Estimates, from a fitted model

# ML-estimated band gap [electron volts]
WLiPO6: 3.92
Pr2Ti2O5S2: 1.92
ClAl(BiO3)2: 3.24
As2MgS4: 2.20
Tl6Tb3SbSe9: 1.12
Pnma LiBaP0.84V0.16O4: 3.78
V2CsI3O13: 2.27
K7NbP4: 1.58
Ba2IRb2S5: 2.86
LaBiFe2O5.94S0.06: 2.10
InScSe3: 1.49
Ca2Co0.1Ni0.9WO6: 2.70
Ir2Li2O5: 0.22
Mg2H3ClO3: 6.79
Pb0.92Ba0.08TiO3: 3.62
MnIn2PbSe1.25S3.75: 1.47
BaLa2Se4: 2.19
Rb2Hg0.02Zn0.98Te2: 2.95
Al0.2B0.8N: 6.01
BaAgAuGeS3.76O0.24: 2.08
AgBi3S3.75O1.25: 1.02
Li5NdMo4O16: 3.66
GaSnK: 0.56
Rb0.17Cs0.83PbI3: 1.87